Machine-learning estimates, not calculations

According to ML-estimated HSE06, Sb on Ti's site next to a vacancy of Ti in rutile TiO2 (P42/mnm) has an energy gain upon Sb_Ti(+1) + v_Ti(-4) → Sb_Ti–v_Ti(-3) of 0.3 eV.
At the surrogate HSE06 level, the nearest-neighbour pair of an extra Mn atom between lattice sites and In substituting for C in 4H-SiC shows a complex binding energy, In_C(0) + Mn_i(+1) → In_C–Mn_i(+1) of 1.51 eV.
At the ML-predicted HSE06 level, the N_O substitutional defect with one Ca atom in place of a host Si atom as its nearest neighbour in sinoite (Si2N2O) shows a binding energy (attraction positive) for Ca_Si(+1) + N_O(0) → Ca_Si–N_O(+1) of 2.23 eV.
At the ML-predicted HSE06 level, a complex of an As_Te substitution and substitutional Be on the Cd sublattice in zinc-blende CdTe (F-43m) shows a binding energy (Fermi level at the conduction band's bottom) of 0 eV.
According to ML-HSE06, phosphorus on the aluminum site next to a titanium atom occupying an aluminum site in α-Al2O3 (R-3c) has a binding energy (positive if they attract) (P_Al(0) + Ti_Al(0) → P_Al–Ti_Al(0)) of 0.71 eV.
At the ML-estimated HSE06 level, a nearest-neighbor pair of Na on the Ga site and Be in place of one Ga atom in monoclinic Ga2O3 shows a binding energy (positive if they attract) (Be_Ga(-1) + Na_Ga(-2) → Be_Ga–Na_Ga(-3)) of -0.61 eV.
According to estimated HSE06, S replacing an O atom paired with a Sn_Hf substitution in polar orthorhombic HfO2 has a charge-conserving binding energy for S_O(0) + Sn_Hf(-2) → S_O–Sn_Hf(-2) of 0.61 eV.
According to surrogate HSE06, the Be_Zr substitutional defect immediately neighbouring Ta substituting for Hf in HfZrO4 (Pc) (an ordered alloy) has a complex binding energy with E_F at mid-gap of 0.63 eV.
According to ML-HSE06, Se on Ge's site next to Ti on Ge's site in germanium has a binding energy (positive if they attract) (Fermi level at the valence band's top) of 0.39 eV.
According to estimated HSE06, the nearest-neighbour pair of a single Si vacancy and the Zr_Hf substitutional defect in hafnon (HfSiO4) has an energy lowering upon pairing, Zr_Hf(0) + v_Si(-1) → Zr_Hf–v_Si(-1) of 0.38 eV.
According to ML-HSE06, S on N's site next to interstitial Cl in wurtzite GaN (P63mc) has a neutral binding energy of 1.21 eV.
At the ML-predicted HSE06 level, a nearest-neighbor pair of a K atom at an interstitial site and Sc at an In site in In0.5Ga0.5As, with In and Ga in alternate (001) planes (the real alloy is mostly random) shows a binding energy for E_F pinned at the valence band's top of 0.06 eV.
At the ML-predicted HSE06 level, a complex of arsenic substituting for silicon and germanium in place of one silicon atom in diamond cubic Si shows a binding energy (positive if they attract) (Fermi level at the conduction band's bottom) of -0.01 eV.
According to ML-predicted HSE06, the As_Mg substitutional defect directly beside Li substituting for Mg in rock-salt MgO has a neutral-state association energy of 5.17 eV.
At the estimated HSE06 level, the As-on-O substitution paired with the Sc_Zn substitutional defect at nearest-neighbour distance in InGaZnO4 (P2/m) (an ordered alloy) shows a pair binding energy (As_O(+1) + Sc_Zn(+1) → As_O–Sc_Zn(+2)) of -0.2 eV.
At the estimated HSE06 level, Mg in place of one Zn atom paired with a C_i interstitial in zinc-blende ZnTe shows a binding energy (positive if they attract) (Mg_Zn(0) + C_i(-1) → Mg_Zn–C_i(-1)) of 0.31 eV.
According to surrogate HSE06, substitutional Ta on the Zr site as a nearest neighbour of Te on the O sublattice in monoclinic ZrO2 has a binding energy (positive if they attract) (Ta_Zr(+1) + Te_O(+6) → Ta_Zr–Te_O(+7)) of -0.8 eV.
At the ML-HSE06 level, a complex of Li at a Si site and a H atom at an interstitial site in quartz (SiO2) (P3221) shows a binding energy (positive if they attract) (Li_Si(+1) + H_i(+1) → Li_Si–H_i(+2)) of 0.8 eV.
According to surrogate HSE06, a nearest-neighbor pair of S at a N site and Cl substituting for N in BN (F-43m) has a binding energy (attraction positive) for Cl_N(+2) + S_N(+1) → Cl_N–S_N(+3) of -1.57 eV.
According to estimated HSE06, the 1NN complex of the In_Mo substitutional defect with an empty S lattice site in 2H-MoS2 (P63/mmc) has a reaction energy gain for In_Mo(-1) + v_S(0) + h⁺ → In_Mo–v_S(0) of 0.65 eV.
At the ML-HSE06 level, Zn on Sr's site next to interstitial Be in tetragonal SrTiO3 shows a binding energy associated with Zn_Sr(0) + Be_i(+2) → Zn_Sr–Be_i(+2) of 0.62 eV.
At the estimated HSE06 level, a nearest-neighbor pair of substitutional Sr on the La sublattice and Na replacing a La atom in hexagonal La2O3 (P-3m1) shows a binding energy (positive if they attract) (Na_La(0) + Sr_La(-1) → Na_La–Sr_La(-1)) of 0.39 eV.
According to ML-estimated HSE, a pair made of vanadium in an interstitial position and O in an interstitial position in zinc-blende ZnS (F-43m, #216) has a binding energy E<sub>b</sub> for O<sub>i</sub><sup>0</sup> + vanadium<sub>i</sub><sup>2+</sup> ⇌ (O<sub>i</sub>–vanadium<sub>i</sub>)<sup>2+</sup> (energy cost of separating the pair) of 0.56 eV.
At the ML-predicted HSE06 level, a N atom occupying a C site paired with an O_C substitution in C (Fd-3m) shows a binding energy of the pair in charge state +1 of 2.51 eV.
At the ML-predicted HSE06 level, the 1NN complex of Sr on the Ge sublattice with Sb at a site normally held by Si in zinc-blende SiGe (F-43m) (an ordered alloy) shows a reaction energy gain for Sb_Si(+1) + Sr_Ge(-2) → Sb_Si–Sr_Ge(-1) of 0.9 eV.
At the ML-predicted HSE06 level, a defect pair of a missing Al atom and vanadium in an interstitial position in wurtzite aluminum nitride shows a binding energy (positive if they attract) (v_Al(-2) + vanadium_i(+1) → v_Al–vanadium_i(-1)) of 4.86 eV.
At the ML-HSE06 level, a nearest-neighbor pair of Zr on the Sn site and a N_O substitution in rutile SnO2 (P42/mnm) shows a binding energy associated with N_O(-1) + Zr_Sn(0) → N_O–Zr_Sn(-1) of -0.12 eV.
According to estimated HSE06, P on Y's site next to a vacancy of O in cubic Y2O3 (Ia-3) has a fixed-charge binding energy (q = 0) of 1.1 eV.
At the surrogate HSE06 level, Ba on Ga's site next to Ga on As's site in zinc-blende GaAs shows a pair binding energy (Ba_Ga(0) + Ga_As(0) → Ba_Ga–Ga_As(0)) of 1 eV.
At the ML-HSE06 level, the nearest-neighbour pair of one Li atom in an interstitial position and the C-on-O substitution in wurtzite ZnO shows an equilibrium binding energy at the conduction band's bottom of 0.82 eV.